All values below are estimates from a machine-learned model of what the named method would give, not calculations or measurements. Some random noise has been added.

The entry for an extra O atom on the monolayer adjacent to H at a site normally held by Se in monolayer MoSe2 records the ML-HSE06 pair binding strength (energy by which the neutral pair lies below its separate neutral constituents) as 2.97 eV.
Here the pair stabilization energy (energy saved by combining two neutral defects into a neutral complex) for the Zr interstitial and H substituting for O side by side in hexagonal La2O3 is given by ML-HSE06 as 1.95 eV.
The binding energy (energy released when two neutral defects form a neutral pair) obtained with ML-HSE06 for a defect pair in In0.5Ga0.5As, with In and Ga in alternate (001) planes (the real alloy is mostly random) with the Cl_i defect next to the Cl-on-As substitution is 2.0 eV.
For the defect-pair binding energy of a defect pair in ZnTe with a single Se atom replacing Te next to the Ti_i defect (remark: all defects neutral), ML-HSE06 yields 0.51 eV.
For the neutral-pair binding energy for the first-neighbour pair formed by the Ni interstitial and Na substituting for B in BAs, the ML-HSE06 value is 3.2 eV.
At the ML-HSE06 level, the defect-pair binding energy (all species neutral, positive for attraction) for Ge substituting for W directly beside substitutional Ga on the W site in monolayer WS2 is 1.0 eV.
We consider a complex of one N atom in place of a host O atom and the Ba-on-Ti substitution at nearest-neighbour separation in SrTiO3 (I4/mcm), for which the ML-HSE06 pair dissociation energy (energy needed to split the neutral pair into isolated neutral defects) is about 1.4 eV.
The defect-pair binding energy obtained with ML-HSE06 for a defect pair in zinc-blende GaSb with C substituting for Ga next to an interstitial Ru atom (remark: all defects neutral) is 1.8 eV.
In the ML-HSE06 description of a complex of one Sc atom in an interstitial position and the C-on-O substitution at nearest-neighbour separation in bixbyite Y2O3, the neutral-pair binding energy (positive when the pair is more stable than its separate neutral parts) is 5.6 eV.
The neutral-pair binding energy obtained with ML-HSE06 for ZnS (F-43m) with H occupying one S site sitting right next to an extra Mo atom between lattice sites is about 2.84 eV.
The ML-HSE06 result for the neutral-state binding energy of Te on the N sublattice directly beside a single Cu interstitial in GaN is about 0.5 eV.
In this work, the pair binding energy for the 1NN complex of W at an interstitial site with the Sb_O substitutional defect in rhombohedral LaAlO3 (remark: all defects neutral) at the ML-HSE06 level is about 4.38 eV.
Q: What is the ML-HSE06 pair binding energy (energy of the isolated neutral defects minus that of the neutral pair) for rutile SnO2 with the N_O substitutional defect sitting right next to the Cl_i defect? A: 2.02 eV.
For reference, the ML-HSE06 pairing energy (isolated neutral defects minus neutral pair, positive if bound) for the nearest-neighbour pair of F substituting for N and interstitial H in cubic BN is 2.08 eV.
For the first-neighbour pair formed by the Pd_i defect and the C-on-O substitution in quartz-type GeO2 (remark: all defects neutral), the binding energy expected from ML-HSE06 is about 4.4 eV.
According to ML-HSE06, the defect-pair binding energy (all species neutral, positive for attraction) for the 1NN complex of a single O adatom with the Ni adatom in monolayer MoSe2 equals about 1.5 eV.
